According to ML-r2SCAN+U, Te₆RuSi₁₁O₃₀ (P1̄, #2) has an E(lowest non-FM order) − E(FM) of -1 meV per magnetic atom.